compound	symmetry	case	functional	unrelaxed formation energy [eV]
Co₂(SbO₄)₃	#15	neutral Co vacancy defect, Co-rich	ML-r2SCAN	8